According to ML-r²SCAN+U and HSE06, Cd(VO)₂(TaO₄)₂ [#43] has a largest shear d of 16 pC/N.
According to ML-r2SCAN, magnesium aluminum antimonide (MgAl₂Sb₂) [#11] has a cohesive energy with spin-orbit coupling of 2.9 eV/atom.
According to ML-r2SCAN, LiInGeO₄ [#6] has a zero point energy of 71 meV/atom.
According to ML-r2SCAN, ScZr₅Cu₆ intermetallic [#71] has a lowest plasma frequency of 3.0 eV.
At the ML-r²SCAN+rVV10 level, zinc cadmium bismuth antimonide (ZnCd₃BiSb) [#8] shows a wavelength (dip in reflectance) of 556 nm.
According to ML-r²SCAN+rVV10, the Ta₂C(0001)/Pd(001) interface has a spacing of 2.1 Å.
According to ML-r²SCAN+rVV10, barium silver molybdenum selenide (Ba₃Ag₃MoSe₁₀) [#146] has a magnetisation of 0.02 T.
At the ML-r²SCAN+U level, Cu3Ti4O12 [Im-3] shows an elastic constant (C44) of 100 GPa.
At the ML-r²SCAN+U level, strontium cobalt fluoride (SrCoF₆) [#51] shows a hydrostatic bulk modulus of 52 GPa.
According to ML-r²SCAN+rVV10, terbium iridium bromide (Tb₇IrBr₁₂) [#148] has a hole mass (along c) of 2.1 m_e.
At the ML-r2SCAN level, the (145̄0) surface plane of bismuth rhodium oxide (Bi₃RhO₆) [#148] shows a filled surface states above valence top of 0.19 eV.
According to ML-r²SCAN+rVV10 shifted to the HSE06 gap, In₅As₃Se₃ [#25] has a direct absorption at 589 nm of 6 per μm.